Source of all values: a machine-learned model estimating the named method's output, not calculations or measurements. Some random noise has been added.

The short answer is that the ML-predicted HSE06 hybrid DFT pairing energy (> 0 is attractive) for neutral defects for v_La–Br_O in hexagonal La2O3 is 4.76 eV.
Going by ML-predicted r2SCAN meta-GGA, the segregation energy (best interface site versus semiconductor bulk, negative values favour pile-up) for interstitial scandium at an interface site in the TaPd2/Ge(110) stack (remark: an idealized interface) should be -3.14 eV.
Q: What is the ML-predicted HSE06 hybrid DFT binding energy (positive if they attract) (between neutral defects) for the Pd interstitial next to the Au interstitial (Pd_{i}–Au_{i}) in Si-I? A: 1.1 eV.
Result for interstitial manganese at the interface of V3Ge on SiGe(001) (remark: an idealized interface), ML-predicted r2SCAN meta-GGA level, bulk-to-interface transfer energy (dopant energy at the best interface site minus that in the semiconductor): -3.1 eV.
With ML-predicted HSE06 hybrid DFT, the binding energy E_b for neutral pair from neutral constituents (isolated defects minus complex) for N on O's site next to interstitial Al in bixbyite In2O3 (Ia-3) is about 3.3 eV.
In the case of Zr on Be's site next to interstitial Ag in wurtzite BeO (P63mc), the association energy (neutral pair from neutral constituents, isolated defects minus complex) from ML-predicted HSE06 hybrid DFT is about 0.1 eV.
Within ML-predicted HSE06 hybrid DFT, the pairing energy for neutral defects (energy released on pairing) for a cobalt–tellurium defect pair (Co_{i}–Te_{Si}) in diamond cubic silicon comes to about 0.71 eV.
With the ML-predicted r2SCAN meta-GGA functional, the segregation energy (final minus initial energy as the dopant leaves the semiconductor interior for the best interface site) for the VIr3 (relaxed from COD 1538096)/Si(111) interface with interstitial tantalum (remark: an idealized interface) works out to -1.9 eV.
Q: What is the ML-predicted r2SCAN meta-GGA dopant segregation energy for the LaZn/Si(001) heterointerface hosting substitutional beryllium (remark: an idealized interface)? A: about -1.9 eV.
Using ML-predicted r2SCAN meta-GGA, we find that the segregation energy (final minus initial energy as the dopant leaves the semiconductor interior for the best interface site) for carbon on a host lattice site at the interface of Si(001) with an overlayer of BaSi6 (relaxed from COD 8103027) (remark: an idealized interface) is 0.0 eV.
The table lists the ML-predicted HSE06 hybrid DFT binding energy (positive if they attract) (between neutral defects) for Al on Si's site next to interstitial Cu in zinc-blende SiGe (F-43m, an ordered alloy) as 1.6 eV.
Next is vanadium on Al's site next to interstitial Fe in theta-Al2O3 (C2/m), where ML-predicted HSE06 hybrid DFT puts the E_bind for neutral pair from neutral constituents (positive = bound) at 2.5 eV.
Within ML-predicted HSE06 hybrid DFT, the pair binding energy (neutral defects, positive = bound) for a Li–Al defect pair (Li_B–Alᵢ) in BN (F4̄3m, #216) comes to 9.33 eV.
For the pairing energy (isolated defects minus complex) for neutral defects of the antimony-cobalt pair (Sb_Se–Co_i) in 2H-WSe2, ML-predicted HSE06 hybrid DFT yields about 1.4 eV.
